Machine-learning estimates, not calculations

P213 CoSi(110) on C2/m CuAl(11-2)
functional: ML-r2SCAN+rVV10
work of separation: 3.02 J m-2